Calculated results with some random noise added

crystal & symmetry & case & theory & remark & result \\
\hline
monoclinic ordered Hf0.5Zr0.5O2 & Pc & silicon–lanthanum defect pair (Si_Hf–La_Zr), atomically ordered alloy & approximate HSE06 & - & complex binding energy (positive = bound) for (La_Zr–Si_Hf)^{×} from La_Zr′ + Si_Hf^{•} 0.88 eV \\
diamond cubic Si & Fd-3m & As on Si's site next to interstitial O & approximate HSE06 & - & complex binding energy (positive = bound) for neutral defects 0.39 eV \\
wurtzite AlN & P63mc & Ti on Al's site next to Y on Al's site & approximate HSE06 & - & complex binding energy (positive = bound) for (Ti_Al–Y_Al)′ from Ti_Al′ + Y_Al^{×} 0.29 eV \\
beta-Si3N4 & P63/m & Ge on Si's site next to Hf on Si's site & approximate HSE06 & - & (0/2-) thermodynamic transition level above the valence band edge 3.91 eV \\
orthorhombic Si2N2O & - & diffusion of interstitial zinc, charge state 0 & approximate r²SCAN & - & migration barrier along [0 0 1] 0.23 eV \\
monoclinic HfO2 & P2_1/c & nitrogen–hydrogen defect pair (N_i–H_i) & approximate HSE06 & H_i–N_i can rearrange into a lower defect & (3+/2+) thermodynamic transition level above the valence band edge 1.78 eV \\
hexagonal La2O3 & P-3m1 & Si on La's site next to Y on La's site & approximate HSE06 & - & complex binding energy (positive = bound) for neutral defects 0.62 eV \\
α-quartz SiO2 & - & germanium–fluorine defect pair (Ge_Si–F_O) & approximate HSE06 & the host may rearrange around F_O(0) & complex binding energy (positive = bound) for (F_O–Ge_Si)^{×} from F_O^{×} + Ge_Si^{×} 1.75 eV \\
rutile TiO2 & - & vacancy-mediated tantalum diffusion on the titanium sublattice, charge state -3 & approximate r²SCAN & - & migration barrier along [0 0 1] 1.84 eV \\
wurtzite GaN & P6_3mc & gallium–boron defect pair (Ga_i–B_Ga) & approximate HSE06 & the host may rearrange around B_Ga–Ga_i(-1) & (0/1-) thermodynamic transition level above the valence band edge 3.29 eV \\
2H-MoS2 & P63/mmc & Ta on Mo's site next to a vacancy of Mo & approximate HSE06 & - & complex binding energy (positive = bound) for neutral defects 0.38 eV \\
zinc-blende GaAs & F-43m & Se on As's site next to Te on As's site & approximate HSE06 & - & complex binding energy (positive = bound) for neutral defects -0.41 eV \\
cubic Y2O3 & Ia-3 & Ge on Y's site next to interstitial H & approximate HSE06 & - & complex binding energy (positive = bound) for (Ge_Y–H_i)^{×} from Ge_Y^{•} + H_i′ 1.11 eV \\
3C-SiC & - & vacancy–carbon defect pair (V_Si–C_Si) & approximate HSE06 & C_Si–v_Si(+1) can rearrange into a lower defect; C_Si–v_Si can rearrange into a lower defect; v_Si(+1) can rearrange into a lower defect; v_Si can rearrange into a lower defect & complex binding energy (positive = bound) for Fermi level at the valence band maximum 0.78 eV \\
monoclinic ZrO2 & - & vacancy-mediated nitrogen diffusion on the oxygen sublattice, charge state -1 & approximate r²SCAN & - & migration barrier along [0 1 0] 2.94 eV \\
β-Ga2O3 & - & diffusion of interstitial tin, charge state +2 & approximate r²SCAN & - & migration barrier along [0 1 0] 1.52 eV \\
alpha-Al2O3 & R-3c & Ca on Al's site next to a vacancy of O & approximate HSE06 & - & complex binding energy (positive = bound) for (Ca_Al–V_O)^{•} from Ca_Al′ + V_O^{••} 2.05 eV \\
zinc-blende SiGe & F-43m & interstitial H next to interstitial O, an ordered alloy & approximate HSE06 & - & complex binding energy (positive = bound) for neutral defects 0.36 eV \\
zinc blende ZnS & - & diffusion of interstitial arsenic, charge state -1 & approximate r²SCAN & - & migration barrier in all three dimensions 1.03 eV \\
cubic C & Fd-3m & carbon–silicon defect pair (C_i–Si_C) & approximate HSE06 & - & (1+/0) thermodynamic transition level below the conduction band edge 4.64 eV \\
2H-WS2 & - & vacancy–chlorine defect pair (V_S–Cl_S) & approximate HSE06 & - & (0/1-) thermodynamic transition level above the valence band edge 1.11 eV \\
2H-WSe2 & - & phosphorus–nitrogen defect pair (P_Se–N_Se) & approximate HSE06 & N_Se–P_Se(-2) has its parts in two layers & complex binding energy (positive = bound) for (N_Se–P_Se)′′ from N_Se′ + P_Se′ -0.3 eV \\
α-quartz GeO2 & P3121 & Hf on Ge's site next to Si on Ge's site & approximate HSE06 & - & complex binding energy (positive = bound) for neutral defects 0.49 eV \\
hexagonal BN & - & vacancy–beryllium defect pair (V_N–Be_B) & approximate HSE06 & - & (0/1-) thermodynamic transition level above the valence band edge 4.34 eV \\